{"compound": "BaCa", "space_group": "P4/nmm", "method": "ML-r2SCAN", "atomic volume [A^3/atom]": 51.6}